Calculated results with some random noise added

HfO₂ (hafnium(IV) oxide) in Pca2₁, Oᵢ–F_O by approximate HSE06 hybrid DFT (remark: the host may rearrange around F_O–O_i(+1); F_O–O_i(-1) has rearranged away from the named sites) → trap depth E_c − E_t (+/-) 4.14 eV